Neural-network predictions.

[ML-DFT-r2SCAN] Rh2Mn3Si [Fmmm]: dielectric loss factor ε″ at 633 nm wavelength = 26.0
[ML-DFT-r2SCAN] Ir₄Mg₂Mo [Cmmm]: dielectric loss factor ε″ at 633 nm wavelength = 32.7
[ML-DFT-r2SCAN] Ag₉Pd₂Sr [I4₁/amd]: dielectric loss factor ε″ at 633 nm wavelength = 8.3
[ML-r2SCAN+rVV10] Bi₂La₇N₂Te [P3̄1m]: dielectric loss factor ε″ at 633 nm wavelength = 6.5
[ML-DFT-r2SCAN] Fe₃Ru₂Y₈Zn₃ [Cm]: dielectric loss factor ε″ at 633 nm wavelength = 19.6
[ML-DFT-r2SCAN] Au₃Ga₈Pt₃ [C2/m]: dielectric loss factor ε″ at 633 nm wavelength = 19.8
[ML-DFT-r2SCAN] ZrSnBiSb [P-1]: dielectric loss factor ε″ at 633 nm wavelength = 31.3
[ML-DFT-r2SCAN] Ga₁₆Ir₃Rh₅Zn₃ [P4/mmm]: dielectric loss factor ε″ at 633 nm wavelength = 16.9